However they are worded, all statements below give machine-learned estimates of the named method's results, not calculations or measurements. Some random noise has been added.

The estimated DFT-r2SCAN prediction for the interface segregation energy of P occupying one Si site at the junction of Hf2Pd (relaxed from COD 1522586) and Si(001) (remark: an idealized interface) is -1.3 eV.
Within the estimated DFT-r2SCAN approximation, the interfacial dopant segregation energy for an extra Ni atom between lattice sites at the Si(001) face beneath a layer of Y2C (relaxed from COD 1531888) (remark: an idealized interface) takes the value -2.16 eV.
Going by estimated DFT-r2SCAN, the best-site segregation energy for substitutional Al in the interfacial region of NbH2/Si(110) (remark: an idealized interface) should be about -1.0 eV.
The estimated DFT-r2SCAN functional places the bulk-to-interface transfer energy (dopant energy at the best interface site minus that in the semiconductor) for Al occupying one Si site located at the Si(001)/Zn boundary (remark: an idealized interface) at -1.3 eV.
The estimated DFT-r2SCAN prediction for the segregation energy per atom (most stable interface position minus a position inside the semiconductor) of Nb at an interstitial site at the plane of contact between Nb5Si3 (relaxed from COD 1528784) and Ge(001) (remark: an idealized interface) is -3.1 eV.
According to estimated DFT-r2SCAN, the interface segregation energy (lowest-energy interface site minus semiconductor bulk site) for the Al_Si substitutional defect at the plane of contact between Hf3Si2 and Si(111) (remark: an idealized interface) equals -1.26 eV.
Method: estimated DFT-r2SCAN; property: interfacial dopant segregation energy; structure: an extra Fe atom between lattice sites placed at the Zn-on-Si(001) interface (remark: an idealized interface); value: -1.6 eV.
The predicted solute segregation energy (energy with the dopant at its preferred interface site less that with it in the semiconductor) for a single Au interstitial in the interfacial region of Pd/Si(110) (remark: an idealized interface), using estimated DFT-r2SCAN, is -3.48 eV.
We report the estimated DFT-r2SCAN segregation energy (energy change on moving the dopant from inside the semiconductor to its most stable interface site) for an interstitial C atom at the Si(111) face beneath a layer of NiGe (remark: an idealized interface) as -1.6 eV.
For the dopant segregation energy for a single Zr interstitial at the interface of ErSb (rock salt) on Si(110) (remark: an idealized interface), the estimated DFT-r2SCAN value is -2.5 eV.
Our estimated DFT-r2SCAN estimate of the energy of segregation (dopant at the optimal interface site minus dopant in the semiconductor) for the F interstitial at the Pt3Sn/Si(001) interface (remark: an idealized interface) is -1.5 eV.
For the segregation energy per atom (most stable interface position minus a position inside the semiconductor) for N substituting for Si at the plane of contact between YSb and Si(001) (remark: an idealized interface), the estimated DFT-r2SCAN value is -1.9 eV.
We report the estimated DFT-r2SCAN interface segregation energy (referenced to the dopant inside the semiconductor, negative if the best interface site attracts it) for Ca on Si(110) with interstitial F at the interface (remark: an idealized interface) as -3.96 eV.
The estimated DFT-r2SCAN data give the interfacial segregation energy (energy at the preferred interface site, taking the semiconductor interior as zero) for the Co_i defect at the buried interface of ReSi-covered Si(111) (remark: an idealized interface) as -2.4 eV.
For the bulk-to-interface transfer energy (dopant energy at the best interface site minus that in the semiconductor) for one Pt atom in an interstitial position at the MoSi2/Ge(110) interface (remark: an idealized interface), the estimated DFT-r2SCAN value is -1.9 eV.
For one Cr atom in an interstitial position at the interface of Zn0.7Zr0.3O1.3 on Si(001) (remark: an idealized interface; a learned potential made the glass), the estimated DFT-r2SCAN interface segregation energy is 0.07 eV.
For PdTe on Si(111) with the Sc interstitial at the interface (remark: an idealized interface), the bulk-to-interface segregation energy at the estimated DFT-r2SCAN level of theory is about -3.6 eV.
In the case of an interface between NbSi2 and SiGe(001) containing an extra Pd atom between lattice sites (remark: an idealized interface), the segregation energy (energy change on moving the dopant from inside the semiconductor to its most stable interface site) from estimated DFT-r2SCAN is -1.3 eV.
